Surrogate-model predictions

With ML-estimated r2SCAN, we obtain for the -3 state of vacancy-mediated As_Hf (V_Hf partner) in HfO2 (Pca21) (polar orthorhombic) a migration barrier of 3.01 eV.
With ML-predicted HSE06, we obtain for Ru_i^+1 in 3C-SiC a migration barrier of 2.16 eV.